Machine-learning estimates, not calculations

ML-estimated r2SCAN+rVV10 predicts that a cubic YbIn(110)/trigonal barium antimonate (10-12) junction (remark: this method failed a lab check: work of separation) has a work of separation W_sep of 2.7 J m-2.
ML-estimated r2SCAN+rVV10 gives a hexagonal cadmium(10-11)/cubic ruthenium aluminide (110) junction a work of separation W_sep of 2.6 J m-2.
ML-estimated r2SCAN+rVV10 gives P6/mmm LaGa2(0001) on Fm-3m Rh(110) a work of separation W_sep of 4 J m-2.
ML-estimated r2SCAN+rVV10 predicts that Pnma SrHfO3(101) on F-43m TiCoSb(100) has a work of separation W_sep of 1.6 J m-2.
ML-estimated r2SCAN+rVV10 predicts that a rhombohedral manganese titanate (0001)/gallium selenide (0001) (P63/mmc) junction has a work of separation W_sep of 0.4 J m-2.
ML-estimated r2SCAN+rVV10 predicts that a cubic SrMg(111)/hexagonal YCu5(10-10) junction has a work of separation W_sep of 2.2 J m-2.
ML-estimated r2SCAN+rVV10 predicts that a hexagonal manganese antimonide (10-11)/orthorhombic ditungsten carbide (010) junction has a work of separation W_sep of 3.2 J m-2.
ML-estimated r2SCAN+rVV10 gives Im-3m Fe(110) on P6422 TaSi2(0001) a work of separation W_sep of 5 J m-2.
ML-estimated r2SCAN+rVV10 predicts that P3121 GeO2(10-10) on P-3m1 Ge2Sb2Te5(0001) has a work of separation W_sep of 0.7 J m-2.
ML-estimated r2SCAN+rVV10 predicts that a cubic palladium(110)/orthorhombic praseodymium scandate (100) junction (remark: this method failed a lab check: work of separation) has a work of separation W_sep of 1.9 J m-2.
ML-estimated r2SCAN+rVV10 predicts that a cubic gold(100)/tetragonal barium tungstate (001) junction (remark: this method failed a lab check: work of separation) has a work of separation W_sep of 0.5 J m-2.
ML-estimated r2SCAN+rVV10 gives a monoclinic zinc pyrovanadate (111)/orthorhombic La4O4Se3(110) junction a work of separation W_sep of 1.1 J m-2.
ML-estimated r2SCAN+rVV10 predicts that an orthorhombic platinum digermanide (010)/tetragonal dimolybdenum nitride (001) junction has a work of separation W_sep of 2.5 J m-2.
ML-estimated r2SCAN+rVV10 predicts that a tetragonal tantalum arsenide (103)/hexagonal nickel antimonide (0001) junction has a work of separation W_sep of 2.8 J m-2.
ML-estimated r2SCAN+rVV10 predicts that a tetragonal ditantalum silicide (211)/tetragonal diiron boride (101) junction has a work of separation W_sep of 4.3 J m-2.
ML-estimated r2SCAN+rVV10 predicts that titanium dioxide (001) (brookite type) with an iridium(001) overlayer (remark: this method failed a lab check: a work of adhesion's change between two substrates) has a work of separation W_sep of 1.4 J m-2.
ML-estimated r2SCAN+rVV10 predicts that an orthorhombic bismuth trifluoride (010)/monoclinic bismuth oxide (010) junction has a work of separation W_sep of 0.4 J m-2.
ML-estimated r2SCAN+rVV10 predicts that Co(0001) on MoB2(10−14) (rhombohedral MoB2 structure) (remark: this method has passed no lab check, and failed one on pairs that react) has a work of separation W_sep of 4 J m-2.
ML-estimated r2SCAN+rVV10 predicts that a tetragonal ditantalum boride (211)/cubic magnesium oxide (100) junction (remark: this method failed a lab check: work of separation) has a work of separation W_sep of 0.9 J m-2.
ML-estimated r2SCAN+rVV10 gives Sr(001) on YB-ended YB2(11−21) (aluminium diboride structure) (remark: this method has passed no lab check, and failed one on pairs that react) a work of separation W_sep of 1.6 J m-2.
ML-estimated r2SCAN+rVV10 gives Fm-3m CoSi2(110) on P6/mmm YSi2(10-10) a work of separation W_sep of 2.2 J m-2.
ML-estimated r2SCAN+rVV10 predicts that a monoclinic Sr2Ru3O10(10-1)/cubic potassium zinc fluoride (100) junction (remark: this method failed a lab check: work of separation) has a work of separation W_sep of 1.1 J m-2.
ML-estimated r2SCAN+rVV10 predicts that a cubic Nb3Au(110)/orthorhombic barium zinc fluoride (010) junction (remark: this method failed a lab check: work of separation) has a work of separation W_sep of 1.1 J m-2.
ML-estimated r2SCAN+rVV10 predicts that I4/mcm W2B(211) on P21/c HfO2(111) (remark: this method failed a lab check: work of separation) has a work of separation W_sep of 1.8 J m-2.